According to ML-r2SCAN+rVV10, rhombohedral YMgCd4Ag2 in R3m, no. 160 has an elastic modulus (E) of 60 GPa.

According to ML-r2SCAN+rVV10, orthorhombic La4GeS3 in Cmmm, no. 65 has an elastic modulus (E) of 111 GPa.